# Neural-network predictions for real and hypothetical materials

When HfAl3 on InGaAs2(110) is calculated with ML-r2SCAN, the interfacial energy γ is 0.95 J/m².